Provenance: each value below was estimated by a machine-learned model emulating the named method, and none was calculated or measured. Some random noise has been added.

As for As on a host lattice site placed at the barium monosilicide-on-silicon(001) interface (remark: an idealized interface), the best-site segregation energy (interface minus semiconductor interior) with ML-predicted DFT-r2SCAN comes out at -1.84 eV.
Estimated segregation energy (dopant energy at the best interface site minus that inside the semiconductor) for a substitutional S atom at the buried interface of Ir2Si (Co2Si type)-covered germanium(111) (remark: an idealized interface) (ML-predicted DFT-r2SCAN): -1.98 eV.
The interfacial segregation energy for Ga on the Si sublattice at the interface between a-Si0.7Ge0.3O2 and silicon(001) (remark: an idealized interface; a learned potential made the glass), according to ML-predicted DFT-r2SCAN, is -0.9 eV.
Using ML-predicted DFT-r2SCAN, we find that the energy of segregation (dopant at the optimal interface site minus dopant in the semiconductor) for TiPdGe (relaxed from COD 8102974) on silicon(001) with one Nb atom in an interstitial position at the interface (remark: an idealized interface) is -1.7 eV.
For substitutional S on the Si site at the a-In0.8Nb0.2O1.7/silicon(001) interface (remark: an idealized interface; a learned potential made the glass), the segregation energy per dopant atom expected from ML-predicted DFT-r2SCAN is about -1.0 eV.
Turning to the Ag interstitial at an interface site in the a-Al2Hf2O7/silicon(001) stack (remark: an idealized interface; a learned potential made the glass), the ML-predicted DFT-r2SCAN bulk-to-interface transfer energy (dopant energy at the best interface site minus that in the semiconductor) amounts to about -0.89 eV.
For the Co_i defect at the interface that silicon(001) forms with chromium (bcc) (remark: an idealized interface), ML-predicted DFT-r2SCAN gives the solute segregation energy (energy with the dopant at its preferred interface site less that with it in the semiconductor) as -2.3 eV.
The value we adopt for the ML-predicted DFT-r2SCAN segregation energy (dopant energy at the best interface site minus that inside the semiconductor) of the Si_Ge substitutional defect at the interface of osmium on germanium(111) (remark: an idealized interface) is about -0.4 eV.
Note on substitutional C on the Si site at the interface between niobium and silicon(110) (remark: an idealized interface): best-site segregation energy (interface minus semiconductor interior) with ML-predicted DFT-r2SCAN is about -1.7 eV.
Applied to Te on the Ge sublattice at the CaGe/germanium(001) interface (remark: an idealized interface), ML-predicted DFT-r2SCAN gives the segregation energy (minimum dopant energy over interface sites minus its energy within the semiconductor) as -2.7 eV.
The ML-predicted DFT-r2SCAN value of the segregation energy (dopant energy at the best interface site minus that inside the semiconductor) for an extra N atom between lattice sites where rhodium meets silicon(001) (remark: an idealized interface) is -0.9 eV.
Using ML-predicted DFT-r2SCAN, we find that the interface segregation energy (lowest-energy interface site minus semiconductor bulk site) for Al substituting for Si at the interface of silicon(001) with an overlayer of a-Al0.6Nd0.4O1.5 (remark: an idealized interface; a learned potential made the glass) is about -1.4 eV.
The bulk-to-interface transfer energy (dopant energy at the best interface site minus that in the semiconductor) that ML-predicted DFT-r2SCAN assigns to the a-Al0.9Mg0.1O1.45/SiGe(001) heterointerface hosting C substituting for Si (remark: an idealized interface; a learned potential made the glass) is -1.37 eV.
